Q: What does ML-HSE give for the (001) surface of tetragonal BeGeP2 [I-42d] (from the bulk band edges)?
A: The ionization potential (IP) is 5.90 eV.

Q: What does ML-r2SCAN with HSE06 band edges give for a nitrogen substitutional on sulfur in orthorhombic silver tetrathioarsenate [Pmn2_1] (remark: further charges may be stable)?
A: The (0/1−) defect level above the top of the valence band is 0.59 eV.

Q: What does ML-r²SCAN give for orthorhombic Y-Mg-Zr-Pt compound YMg8ZrPt30 [P2_12_12_1]?
A: The ρ(300 K) is 29.6 uOhm cm.

Q: What does ML-HSE give for a nitrogen substitutional on sulfur in monoclinic CNaO2S2 [P2_1/m] (remark: further charges may be stable)?
A: The (0/1−) defect level above the top of the valence band is 1.68 eV.

Q: What does ML-r²SCAN give for SrZr5N2O8 [P-3] (at 300 K)?
A: The κL (isotopically pure) is 3.15 W/(m K).

Task: estimate the ML-r²SCAN result for a dilute Sb solute in cubic iridium [Fm-3m].
Answer: solution energy relative to the elemental solute 1.31 eV

Task: estimate the ML-r²SCAN result for the (001) surface of orthorhombic lanthanum gold zinc germanide La2AuZnGe2 [Pmm2].
Answer: electron work function 2.32 eV

Q: What does ML-r²SCAN give for Ni3Zr deposited on a-ZrO2 (remark: a learned potential made the glass)?
A: The work of separation W_sep without relaxation is 2.97 J m⁻².

Task: estimate the ML-r2SCAN with HSE06's shift result for amorphous Ta2O5/Y2O3-doped HfO2 (17.1 mol% Ta2O5 and 4.9 mol% Y2O3) (remark: a learned potential made the glass; this method failed a lab check).
Answer: estimated Tauc band gap 4.96 eV

Task: estimate the ML-r²SCAN result for trigonal lithium indium disulfide [P3m1].
Answer: effective mass of electrons 0.33 m0

Task: estimate the ML-HSE06 with spin–orbit coupling result for In0.1875Al0.625Ga0.1875P/In0.0625Ga0.9375As0.75P0.25 on GaAs(110) (remark: this method failed a lab check).
Answer: Ev(In0.1875Al0.625Ga0.1875P) - Ev(In0.0625Ga0.9375As0.75P0.25) -0.67 eV

Task: estimate the ML-r²SCAN result for RbScGe2O6 [C2/c].
Answer: bulk modulus B0 99 GPa

Q: What does ML-RPBE give for the (100) surface of tetragonal La-Ga-Sn compound La6GaSn [P4/mmm]?
A: The energy of adsorption of CO (GGA-RPBE) is -2.18 eV.

Q: What does ML-r²SCAN give for the (110) surface of orthorhombic Y-Co-Pd compound Y4CoPd3 [Pmm2]?
A: The electron work function is 3.33 eV.

Task: estimate the ML-r2SCAN+rVV10 result for amorphous Mo14S21Te57Se8 (remark: a learned potential made the glass).
Answer: dens. 5.03 g/cm³

Q: What does ML-HSE06 with spin–orbit coupling give for the AlxGa1−xAs (x = 0.125)–In0.1875Al0.8125As0.0625P0.9375 heterointerface on a (001) GaP substrate (remark: this method failed a lab check)?
A: The Ev(Al0.125Ga0.875As) - Ev(In0.1875Al0.8125As0.0625P0.9375) is 0.97 eV.